These calculated values have been blurred a little, so none is exact.

For a film of La0.7Si0.3O1.65 on Si (remark: a learned potential made the glass; this method failed its lab check), the valence band offset (VBO, hole barrier) expected from approximate r²SCAN with hybrid band edges is 2.4 eV.
For monolayer WSi2N4 on Zn(10-10), the approximate r²SCAN+rVV10 unrelaxed work of separation W_sep is 0.2 J m⁻².
Going by approximate HSE06, the dopant energy in bulk In0.5Al0.5P relative to bulk In0.5Ga0.5P for magnesium incorporated on aluminum, gallium or indium sites at the interface between In0.5Al0.5P and the In0.5Ga0.5P(001) substrate (at a coverage of 1.55 × 10¹⁴ atoms cm⁻²) should be 0.15 eV.
If approximate r²SCAN+rVV10 with HSE06 band edges is used for the tetragonal LaOF(100)/monoclinic BiScO3(010) interface, the resulting valence band offset ΔE_v (positive if lower in BiScO3) is about 0.2 eV.
Within approximate r²SCAN+rVV10, the unrelaxed work of separation W_sep for monolayer arsenene on CoSi2(110) (remark: the sheet didn't stay whole) comes to 0.80 J m⁻².
The unrelaxed work of separation for crystalline Sr on amorphous Al2O3 (remark: a learned potential made the glass), according to approximate r²SCAN, is 2.86 J m⁻².
